Q: What does ML-r2SCAN meta-GGA give for orthorhombic BaGeLi2O4 (space group #23)?
A: The shear modulus G is 41.7 GPa.

Q: What does ML-r2SCAN meta-GGA give for tetragonal Cu16Fe7NiS32Sr8 (space group #121)?
A: The shear modulus G is 23.7 GPa.

Task: estimate the ML-r2SCAN meta-GGA result for germanium dissolved at low concentration in omega-hafnium.
Answer: solution energy relative to the elemental solute -0.61 eV

Q: What does ML-r2SCAN meta-GGA give for amorphous Ni81Si19 (remark: a learned potential made the glass)?
A: The ρ is 8.16 g/cm3.

Q: What does ML-HSE06 with spin–orbit coupling give for the Ge/GaAs1−xPx (x = 0.0625) interface, coherently strained to (001)-oriented GaAs (remark: this method failed a lab check)?
A: The barrier height for holes going from the first layer to the second layer is 0.59 eV.

Q: What does ML-r²SCAN+rVV10 give for neutral V_Te in monoclinic As2Ba3GaNaTe2 (space group #14) (tellurium-rich environment)?
A: The E_f is 4.33 eV.

Q: What does ML-r2SCAN meta-GGA give for hexagonal Ni5Si3 (space group #193)?
A: The shear modulus G is 66 GPa.

Q: What does ML-r²SCAN and r²SCAN+rVV10 give for Cs2SiAs4 (space group C2/m)?
A: The high-frequency dielectric constant ε∞ is 5.93.

Task: estimate the ML-r2SCAN meta-GGA result for Al with Br in solid solution (500 K).
Answer: ΔG_seg at grain boundaries -1.64 eV

Q: What does ML-r²SCAN+rVV10 with HSE06 band edges give for Mg on Na's site in Na2AuSb (space group Cmcm) (remark: further charges may be stable)?
A: The (1+/0) CTL above the VBM is 0.66 eV.

Q: What does ML-HSE06 hybrid DFT give for Si on As's site in Ga7AsP8 (space group F-43m) (remark: further charges may be stable)?
A: The (1+/0) CTL above the VBM is 0.03 eV.

Q: What does ML-r2SCAN meta-GGA give for monoclinic Al2Sc2Sn (space group #12)?
A: The shear modulus G is 43.5 GPa.